Surrogate-model predictions for materials that may not exist:

HfTeS [C2/m, monoclinic] was studied in ML-r²SCAN, where its estimated band gap equals 0.1 eV.